Calculated results with some random noise added

Compound	System	Functional	Remark	Result
hexagonal BN	Be on B's site next to a vacancy of B	approximate HSE06	Be_B–v_B can rearrange into a lower defect; v_B can rearrange into a lower defect	binding energy (positive if they attract) (Fermi level at mid-gap) -0.08 eV
α-quartz SiO2	Al_Si-V_O complex	approximate HSE06	-	binding energy (positive if they attract) (between neutral defects) 2.22 eV
4H-SiC	C on Si's site next to a vacancy of Si	approximate HSE06	C_Si–v_Si can rearrange into a lower defect	transition level above valence band (0/-1) 1.61 eV
monoclinic HfO2	nearest-neighbor pair of a H_i interstitial and a Zr atom occupying a Hf site	approximate HSE06	-	neutral-state association energy 0.08 eV